# ML estimates (not first-principles results)

We ran ML-r2SCAN+rVV10, from the Fermi surface on AuSbF2 (C2) and found that its mean intraband plasma frequency is 2.7 eV.
We ran ML-DFT (r2SCAN) on monoclinic niobium vanadium selenide Nb2VSe4 (P21/m) and found that its plasma frequency ω_p is 1.4 eV.
We ran ML-DFT (r2SCAN) on monoclinic yttrium nickel arsenide YNiAs (P21/c) and found that its plasma frequency ω_p is 1.5 eV.
When orthorhombic strontium lithium copper phosphide Sr10Li9Cu3P2 (Immm) is calculated with ML-DFT (r2SCAN), the plasma frequency ω_p is 2.0 eV.
We ran ML-r2SCAN, from the Fermi surface on hexagonal LaSn3Ga3 intermetallic (P63/mmc) and found that its mean intraband plasma frequency is 4.1 eV.
When tetragonal MnRhPt6 intermetallic (P4/mmm) is calculated with ML-DFT (r2SCAN), the plasma frequency ω_p is 5.3 eV.
We ran ML-DFT (r2SCAN) on monoclinic Zn4Cu5Pd2Au5 intermetallic (Pm) and found that its plasma frequency ω_p is 6.7 eV.
When CaAu4Cd2 (I4/mmm) is calculated with an ML model of the bands' velocities (r2SCAN, with PBEsol's spin-orbit correction), the intraband plasma energy at the r2SCAN level is 5.3 eV.
We ran ML-DFT (r2SCAN) on rhombohedral La2Fe2Co15 intermetallic (R-3m) and found that its plasma frequency ω_p is 3.2 eV.
When hexagonal Ca3Cu12Pt2Au9 intermetallic (P63/mmc) is calculated with ML-DFT (r2SCAN), the plasma frequency ω_p is 4.5 eV.
When rhombohedral In8RhCu2 intermetallic (R3m) is calculated with ML-DFT (r2SCAN), the plasma frequency ω_p is 5.5 eV.
When orthorhombic La6TaCu2 intermetallic (Immm) is calculated with ML-DFT (r2SCAN), the plasma frequency ω_p is 2.0 eV.
We ran ML-DFT (r2SCAN) on EuV2Al20 (Fd-3m) and found that its plasma frequency ω_p is 2.6 eV.
We ran ML-DFT (r2SCAN) on orthorhombic ruthenium boride RuB3 (Fmmm) and found that its plasma frequency ω_p is 4.0 eV.
We ran ML-DFT (r2SCAN) on Y3Al2Co3Ni5Sn2Ir (Pmm2) and found that its plasma frequency ω_p is 2.6 eV.
When hexagonal Zn3NiCo2Ga3 intermetallic (P-62m) is calculated with ML-DFT (r2SCAN), the plasma frequency ω_p is 3.4 eV.